# Approximate values from a learned model for possibly hypothetical materials

[ML-r2SCAN+rVV10] Rb₂GeSe₃ (P1̄), (011)-oriented surface, from the bulk band edges: ionization potential = 4.69 eV
[ML-r2SCAN meta-GGA] ordered CdSe₀.₂₅S₀.₇₅ (Pmn2₁), (010)-oriented surface, from the bulk band edges: ionization potential = 6.23 eV
[ML-HSE06 hybrid DFT] HgFe₄S₅ (R3m), (112̄0)-oriented surface, from the bulk band edges: ionization potential = 6.20 eV
[ML-r2SCAN+rVV10] Ga2RuO7 (P21/c), (100) surface, from the bulk band edges: ionization potential = 7.57 eV
[ML-HSE06 hybrid DFT] Dy2S3 (R-3c), (11-23) surface, from the bulk band edges (remark: 4f levels left out): ionization potential = 6.68 eV
[ML-r2SCAN+rVV10] RbLiLa2S4 (Cmcm), (041) surface, from the bulk band edges: ionization potential = 5.26 eV
[ML-HSE06 hybrid DFT] Sr₂Si (Pnma), (100)-oriented surface, from the bulk band edges: ionization potential = 2.31 eV
[ML-HSE06 hybrid DFT] Mg₇SnMo₁₆O₃₂ (I4̄2m), (001)-oriented surface, from the bulk band edges: ionization potential = 4.89 eV